Approximate values from a learned model for real and hypothetical materials (not first-principles results)

With ML-r2SCAN+rVV10, we obtain for BaSnZrO4 (#11) a hole eff. mass of 1.4 m₀. With ML-r2SCAN+rVV10, we obtain for La2H2C4BrF3 (#77) a hole eff. mass of 2.4 m₀. With ML-r2SCAN+rVV10, we obtain for KHg2VBr8 (#187) a hole eff. mass of 6 m₀. Calculations on CsKBeH4 (#63) with ML-DFT (r2SCAN) yield a hole eff. mass of 1.7 m₀. Calculations on Fr2Y2PaS6 (#12) with ML-r2SCAN+rVV10 yield a hole eff. mass of 43 m₀. Calculations on RbMgAlP2 (#14) with ML-DFT (r2SCAN) yield a hole eff. mass of 1.1 m₀. With ML-r2SCAN+rVV10, we obtain for C2H7CuNO6P2 (#14) a hole eff. mass of 13 m₀. With ML-r2SCAN+U, we obtain for Na3Ag3MnBr8 (#166) a hole eff. mass of 1.8 m₀. Calculations on GeWO5 (I-4) with ML-DFT (r2SCAN) yield a hole eff. mass of 4 m₀. Calculations on NiCoP2O7 (C2) with ML-r2SCAN+U yield a hole eff. mass of 15 m₀. Calculations on C8H15BrN2O (P-1) with ML-r2SCAN+rVV10 yield a hole eff. mass of 9 m₀. With ML-r2SCAN+rVV10, we obtain for C18H14N2O (#15) a hole eff. mass of 8 m₀. Calculations on B26H48N2O4 (#2) with ML-r2SCAN+rVV10 yield a hole eff. mass of 15 m₀. With ML-r2SCAN+rVV10, we obtain for Zn(BF4)2 (C2/c) a hole eff. mass of 17 m₀. With ML-DFT (r2SCAN), we obtain for InPN4·H2N (#2) a hole eff. mass of 2.7 m₀. With ML-r2SCAN+rVV10, we obtain for Nd(HSeO3)(SeO3)·2H2O (#19) a hole eff. mass of 7 m₀.